Estimates for ideal, clean interfaces

| Compound | Functional | Remark | W_sep [J m-2] |
|---|---|---|---|
| P21/c Pt5Se4(001) on Fm-3m LaMg3(110) | ML-r2SCAN+rVV10 | - | 2.43 |
| D022 NbGa₃(001)/cubic YN(100) | ML-r2SCAN+rVV10 | this method failed a lab check: work of separation | 1.31 |
| monoclinic Ta₂O₅(100)/trigonal Ge₂As₂Te₅(0001) | ML-r2SCAN+rVV10 | - | 0.34 |
| hexagonal WC(101̄0)/hexagonal Zr(101̄1) | ML-r2SCAN+rVV10 | - | 5.25 |
| trigonal PtS₂(0001)/trigonal Ge₂As₂Te₅(0001) | ML-r2SCAN+rVV10 | - | 0.31 |
| Ba(110) on TiB(101) (FeB structure) | ML-r2SCAN+rVV10 | this method has passed no lab check, and failed one on pairs that react | 2 |
| P4/mcc TaTe4(100) on C2/m NbAs2(001) | ML-r2SCAN+rVV10 | - | 1.25 |
| Tl(0001) in contact with KCl(001) | ML-r2SCAN+rVV10 | this method failed a lab check: a work of adhesion's change between two substrates | 0.26 |
| orthorhombic CrB(010)/tetragonal WSi₂(001) | ML-r2SCAN+rVV10 | - | 4.76 |
| P-3m1 SiTe2(01-11) on I4/mmm Gd2BiO2(101) | ML-r2SCAN+rVV10 | - | 0.91 |
| Cmcm LaRh(010) on P21/c HfO2(111) | ML-r2SCAN+rVV10 | this method failed a lab check: work of separation | 1.17 |
| Fd-3m NdMg2(111) on P63/mmc Lu(0001) | ML-r2SCAN+rVV10 | - | 2.25 |
| hexagonal PdTe(0001)/PuBr3-type DyCl₃(001) | ML-r2SCAN+rVV10 | this method failed a lab check: work of separation | 0.39 |
| tetragonal Nb₅Te₄(100)/cubic Cu₃VS₄(110) | ML-r2SCAN+rVV10 | this method failed a lab check: work of separation | 0.59 |
| CrB-type NiB(010)/cubic HfPdSn(100) | ML-r2SCAN+rVV10 | this method failed a lab check: work of separation | 2.55 |
| orthorhombic YSi(001)/tetragonal Zr₃Te(110) | ML-r2SCAN+rVV10 | - | 3.14 |